{"formula": "NbO(SbO₄)", "sg": "Pnma", "xc": "ML-r2SCAN meta-GGA", "mean electron mass [m_e]": 0.70}
{"formula": "Na2HgPb2S6", "sg": "C2/m", "xc": "ML-r2SCAN meta-GGA", "mean electron mass [m_e]": 0.45}
{"formula": "LuBi₂S₄I", "sg": "P3m1", "case": "carriers: electrons", "xc": "ML-HSE06 with spin-orbit coupling where it matters, over all directions", "mean electron mass [m_e]": 0.35}
{"formula": "NaZnPSe₄", "sg": "I4̄", "xc": "ML-r2SCAN+rVV10", "mean electron mass [m_e]": 1.22}
{"formula": "CsMg₄B₃N₆", "sg": "P2₁/c", "xc": "ML-r2SCAN meta-GGA", "mean electron mass [m_e]": 0.47}
{"formula": "BaCdSbF", "sg": "P4/nmm", "xc": "ML-r2SCAN meta-GGA", "mean electron mass [m_e]": 0.221}
{"formula": "pentalithium aluminate", "sg": "Pmmn", "xc": "ML-r2SCAN meta-GGA", "mean electron mass [m_e]": 0.59}
{"formula": "TlCrP₂Se₇", "sg": "C2", "xc": "ML-r2SCAN+rVV10", "mean electron mass [m_e]": 1.22}
{"formula": "CaHgSe2", "sg": "Pmn21", "xc": "ML-r2SCAN+rVV10", "mean electron mass [m_e]": 0.168}
{"formula": "Ba2CaSe3", "sg": "R-3", "xc": "ML-r2SCAN+rVV10", "mean electron mass [m_e]": 0.48}
{"formula": "TlSnBr₃", "sg": "Pnma", "xc": "ML-r2SCAN+U+rVV10", "mean electron mass [m_e]": 0.57}
{"formula": "K₂MnO₃", "sg": "Cmcm", "xc": "ML-r2SCAN+U", "mean electron mass [m_e]": 3.4}
{"formula": "Mo₂AsP₃O₁₆", "sg": "P1̄", "xc": "ML-r2SCAN+U+rVV10", "mean electron mass [m_e]": 7.4}
{"formula": "NaAgMgF4", "sg": "Imma", "xc": "ML-r2SCAN meta-GGA", "mean electron mass [m_e]": 0.60}
{"formula": "K₂(OH)Cl", "sg": "P2₁/m", "xc": "ML-r2SCAN meta-GGA", "mean electron mass [m_e]": 0.49}
{"formula": "HgCdAsBr", "sg": "Pmc21", "xc": "ML-r2SCAN+rVV10", "mean electron mass [m_e]": 0.179}
{"formula": "zirconium fluoride", "sg": "P2₁2₁2₁", "xc": "ML-r2SCAN meta-GGA", "mean electron mass [m_e]": 5.5}
{"formula": "Cs₂ZnS₂", "sg": "Ibam", "xc": "ML-r2SCAN+rVV10", "mean electron mass [m_e]": 0.33}
{"formula": "C₆H₇Cl₃La", "sg": "P1", "xc": "ML-r2SCAN+rVV10", "mean electron mass [m_e]": 18.3}
{"formula": "Ba3MgSb2O9", "sg": "P-3m1", "xc": "ML-r2SCAN+U", "mean electron mass [m_e]": 0.259}
{"formula": "Ca₃Ce₂HfAs₆", "sg": "P2₁2₁2", "xc": "ML-r2SCAN+rVV10", "mean electron mass [m_e]": 11.1}
{"formula": "CaY₂S₂F₄", "sg": "C2/c", "xc": "ML-r2SCAN meta-GGA", "mean electron mass [m_e]": 0.77}
{"formula": "KNa₂PO₂S₂", "sg": "I4mm", "xc": "ML-r2SCAN meta-GGA", "mean electron mass [m_e]": 0.46}
{"formula": "Ca2Sc2O5", "sg": "Pnma", "xc": "ML-r2SCAN+U", "mean electron mass [m_e]": 1.02}